crystal & functional & remark & electron barrier from the first layer into the second [eV] \\
\hline
ZnS/In$_x$Ga$_{1-x}$P (x = 0.5) interface, pseudomorphic on GaAs(001) & ML-HSE06 with spin–orbit coupling & this method failed a lab check & 0.0 \\
MgS$_{1-x}$Se$_x$ (x = 0.875)/GaAs interface, pseudomorphic on AlAs$_{0.8125}$Sb$_{0.1875}$(001) & ML-HSE06 with spin–orbit coupling & this method failed a lab check & -0.6 \\
AlAs$_{1-x}$Sb$_x$ (x = 0.25)/MgTe interface, pseudomorphic on Zn$_{0.375}$Cd$_{0.625}$Te(001) & ML-HSE06 with spin–orbit coupling & this method failed a lab check & 1.0 \\
Si$_{1-x}$Ge$_x$ (x = 0.875)/Si$_{1-x}$Ge$_x$ (x = 0.5) interface, pseudomorphic on Si$_{0.875}$Ge$_{0.125}$(001) & ML-HSE06 with spin–orbit coupling & this method failed a lab check & -0.2 \\
In0.125Al0.875As/GaAs0.125P0.875 on In0.125Al0.875As(001) & ML-HSE06 with spin–orbit coupling & this method failed a lab check & -0.2 \\
Si$_{1-x}$Ge$_x$ (x = 0.4375)/Si$_{1-x}$Ge$_x$ (x = 0.0625) interface, pseudomorphic on GaP(001) & ML-HSE06 with spin–orbit coupling & this method failed a lab check & -0.2 \\
In$_x$Al$_{1-x}$P (x = 0.875)/AlAs$_{1-x}$Sb$_x$ (x = 0.625) interface, pseudomorphic on InAs$_{0.625}$P$_{0.375}$(001) & ML-HSE06 with spin–orbit coupling & this method failed a lab check & 0.6 \\
AlAs$_{1-x}$Sb$_x$ (x = 0.4375)/In$_{0.6875}$Al$_{0.125}$Ga$_{0.1875}$Sb interface, pseudomorphic on In$_{0.25}$Al$_{0.75}$As(001) & ML-HSE06 with spin–orbit coupling & this method failed a lab check & -0.2 \\